Estimated by a model fitted to DFT

InGaZnO4 (space group P2/m), complex of Ti at a site normally held by Zn and one Fe atom in place of a host In atom at nearest-neighbour separation, an ordered alloy by ML-HSE06 (remark: shallow levels aren't counted) → transition level above valence band (+2/+1) 1.87 eV
zinc-blende GaSb, Cd substituting for Ga next to Mo at a Ga site by ML-predicted HSE06 (remark: shallow levels aren't counted) → thermodynamic charge transition level (0/-1) from the valence band 0.56 eV
zinc-blende GaP (space group F-43m), Sn on Ga's site next to interstitial K by ML-predicted HSE06 (remark: shallow levels aren't counted) → (+2/0) level measured from the valence band maximum 2.1 eV
baddeleyite-type HfO2, substitutional Li on the Hf sublattice paired with a Ni interstitial by surrogate HSE06 (remark: shallow levels aren't counted) → +1/0 level relative to the VBM 1.02 eV
zinc-blende ZnS, H at an interstitial site paired with Li on the Zn sublattice at nearest-neighbour distance by surrogate HSE06 (remark: shallow levels aren't counted) → ε(0/-2) above the valence band maximum 2.87 eV
rutile TiO2 (space group P42/mnm), C_O-Nb_Ti pair by estimated HSE06 (remark: shallow levels aren't counted) → transition level above valence band (+5/-1) 2.53 eV
zinc-blende InP (space group F-43m), Mo_In substitutional defect adjacent to one P atom in an interstitial position by ML-estimated HSE06 (remark: shallow levels aren't counted) → transition level for +2/+1 relative to the VBM 0.5 eV
rutile SnO2, Mg at a site normally held by Sn adjacent to O substituting for Sn by ML-estimated HSE06 (remark: shallow levels aren't counted) → -1/-2 thermodynamic level (from VBM) 2.05 eV
diamond-cubic Ge (space group Fd-3m), Be on Ge's site next to Be on Ge's site by surrogate HSE06 (remark: shallow levels aren't counted) → transition level above valence band (-2/-3) 0.37 eV
HfZrO4 (space group Pc), nearest-neighbor pair of substitutional Ta on the Hf sublattice and Sc substituting for Zr, an ordered alloy by ML-predicted HSE06 (remark: shallow levels aren't counted) → transition level above valence band (0/-1) 4.81 eV
Cu2O (space group Pn-3m), interstitial Li atom next to substitutional Te on the O site by ML-predicted HSE06 (remark: shallow levels aren't counted) → thermodynamic charge transition level (+1/0) from the valence band 1.9 eV
3C-SiC, Ca-on-Si substitution paired with C occupying one Si site at nearest-neighbour distance by ML-estimated HSE06 (remark: shallow levels aren't counted) → ε(0/-1) − E_V 0.84 eV
hexagonal La2O3, germanium atom occupying a lanthanum site next to a Te_O substitution by surrogate HSE06 (remark: shallow levels aren't counted) → ε(+5/+3) referenced to the valence band edge 1.12 eV
bulk 2H-MoS2, Cl at a S site next to an extra, interstitial Cr atom by ML-predicted HSE06 (remark: shallow levels aren't counted) → ε(+2/+1) referenced to the valence band edge 0.39 eV
wurtzite AlN (space group P63mc), K interstitial beside substitutional Re on the Al sublattice by ML-estimated HSE06 (remark: shallow levels aren't counted) → transition level above valence band (+2/+1) 2.65 eV
β-Si3N4 (space group P63/m), nearest-neighbor pair of a lanthanum atom occupying a silicon site and a hafnium atom occupying a silicon site by ML-HSE06 (remark: shallow levels aren't counted) → transition level above valence band (+1/0) 0.66 eV
cubic Y2O3 (space group Ia-3), 1NN complex of the F-on-O substitution with one Na atom in an interstitial position by surrogate HSE06 (remark: shallow levels aren't counted) → transition level above valence band (+2/0) 4.64 eV
B4 ZnO, nearest-neighbour configuration of interstitial H and the Ta_Zn substitutional defect by surrogate HSE06 (remark: shallow levels aren't counted) → location of ε(+3/+2) above the valence band edge 1.69 eV
sapphire (Al2O3), nearest-neighbour pair of the Co_i defect and substitutional C on the Al site by ML-estimated HSE06 (remark: shallow levels aren't counted) → ε(+3/+2) referenced to the valence band edge 2.49 eV
α-quartz SiO2, Lu substituting for Si as a nearest neighbour of the Sn-on-Si substitution by surrogate HSE06 (remark: shallow levels aren't counted) → (+1/0) level measured from the valence band maximum 0.92 eV
β-Ga2O3, Sb on Ga's site next to Zr on Ga's site by ML-HSE06 (remark: shallow levels aren't counted) → +3/+1 thermodynamic level (from VBM) 2.98 eV
c-In2O3, Ge on In's site next to Re on In's site by ML-HSE06 (remark: shallow levels aren't counted) → +5/+4 charge-state transition energy above the VBM 0.99 eV
α-GaN, complex of a B_Ga substitution and Te substituting for N by ML-predicted HSE06 (remark: shallow levels aren't counted) → transition level above valence band (+2/+1) 0.35 eV
rutile GeO2, Sr on Ge's site next to interstitial H by estimated HSE06 (remark: shallow levels aren't counted) → thermodynamic 0/-1 level above the valence band 1.11 eV